Estimated by a model fitted to DFT

estimated r2SCAN+rVV10 run on Im-3m Ra(110) on Pm-3m LuMg(111) finished: W_sep = 1.01 J/m^2
estimated r2SCAN+rVV10 run on β-NaN3(01-12)/cubic BaTe(100) interface finished: W_sep = 0.37 J/m^2
estimated r2SCAN+rVV10 run on Pm-3m SrTiO3(100) on P-4m2 InGaP2(001) [zincblende (100)] finished: W_sep = 1.41 J/m^2
estimated r2SCAN+rVV10 run on C15 LuIr2(111)/trigonal MgBr2(0001) interface (remark: this method failed a lab check: work of separation) finished: W_sep = 0.6 J/m^2
estimated r2SCAN+rVV10 run on hexagonal NdGa2(0001)/cubic Si(111) interface (remark: this method failed a lab check: work of separation) finished: W_sep = 2.81 J/m^2
estimated r2SCAN+rVV10 run on Fm-3m Ac(111) on Pnma NiGe(101) finished: W_sep = 2.8 J/m^2
estimated r2SCAN+rVV10 run on monoclinic Ta2Se3(10-1)/monoclinic Nb2Se(100) interface finished: W_sep = 1.07 J/m^2
estimated r2SCAN+rVV10 run on P42/mnm RuO2(101) on P4/nmm ZrSiS(001) finished: W_sep = 0.66 J/m^2
estimated r2SCAN+rVV10 run on cubic TbHg(111)/orthorhombic Ag2SO4(001) interface (remark: this method failed a lab check: work of separation) finished: W_sep = 2.6 J/m^2
estimated r2SCAN+rVV10 run on tetragonal SrGa4(101)/cubic Pd3Sn(100) interface finished: W_sep = 3.25 J/m^2
estimated r2SCAN+rVV10 run on cubic SnF3(110)/cubic InP(110) interface finished: W_sep = 0.42 J/m^2
estimated r2SCAN+rVV10 run on tetragonal YB4(110)/hexagonal NiSb(0001) interface finished: W_sep = 3.47 J/m^2
estimated r2SCAN+rVV10 run on Pm-3m HfRu(100) on Fm-3m Co2FeGa(100) finished: W_sep = 4.73 J/m^2
estimated r2SCAN+rVV10 run on orthorhombic Ru2Si(010)/cubic LaZn(110) interface finished: W_sep = 3.33 J/m^2
estimated r2SCAN+rVV10 run on Cr(110) coating on NiGe(111) (remark: this method has passed no lab check, and failed one on pairs that react) finished: W_sep = 3.7 J/m^2
estimated r2SCAN+rVV10 run on cubic ScPd3(110)/bcc Ta(100) interface finished: W_sep = 4.39 J/m^2